Approximate values: calculated results with some random noise added.

Approximate r2SCAN with HSE06 band edges predicts the φBn for the TiAl/O-terminated diamond(001) interface (remark: this method failed its lab check) to be 2.93 eV.
The entry for the Lu/GaN(0001) interface (remark: this method failed its lab check) records the approximate r2SCAN with HSE06 band edges φBn as about 1.67 eV.
Property: φBn; system: FeB4 on Si(111) (remark: this method failed its lab check); approximate r2SCAN with HSE06 band edges value: about 0.55 eV.
Next is TaTe4(100)/LuTaO4(11-1) (remark: this method failed a lab check: a barrier's change between two metals on one substrate), where approximate r2SCAN+rVV10 with HSE06 band edges puts the φBn at about 3.26 eV.
Question: For Ir(111)/SiO2(100) (I-42d) (remark: this method failed a lab check: a barrier's change between two metals on one substrate), what is the φBn in approximate r2SCAN+rVV10 with HSE06 band edges? Answer: 4.02 eV.
System: the TaMoN/GaAs(001) interface (remark: this method failed its lab check); functional: approximate r2SCAN with HSE06 band edges; φBn: 0.41 eV.
The φBn that approximate r2SCAN+rVV10 with HSE06 band edges assigns to MoSi2(110)/PtSe2 monolayer (remark: this method failed a lab check: a barrier's change between two contacts, against spectra) is 1.10 eV.
Approximate r2SCAN with HSE06 band edges puts the φBn for the Mo3Ga/AlGaN2(10-10) interface (remark: this method failed its lab check) at about 1.50 eV.
The approximate r2SCAN+rVV10 with HSE06 band edges prediction for the φBn of TiW(110) [bcc (110)]/ZnSe(110) (remark: this method failed a lab check: a barrier's change between two metals on one substrate) is about 0.72 eV.
With exchange and correlation described by approximate r2SCAN with hybrid band edges, the conduction band offset (insulator minus the semiconductor) for the a-Nb0.9Ga0.1O2.4/WS2 monolayer heterojunction (remark: a learned potential made the glass; this method failed its lab check) is -0.22 eV.
Within approximate r2SCAN with HSE06 band edges, the φBn for the ZrRh3/GaP(110) interface (remark: this method failed its lab check) comes to 0.7 eV.
The φBn for MoSi2(001)/CuNbO3(110) (remark: this method failed a lab check: a barrier's change between two metals on one substrate), according to approximate r2SCAN+rVV10 with HSE06 band edges, is about 1.10 eV.
Note on Au(111) bonded to YF3(111): φBn with approximate r2SCAN+rVV10 with HSE06 band edges is about 4.38 eV.
In approximate r2SCAN+rVV10 with HSE06 band edges, the φBn associated with I4/mmm WSi2(001) on Cmcm CaSO4(010) (remark: this method failed a lab check: a barrier's change between two metals on one substrate) is 2.32 eV.
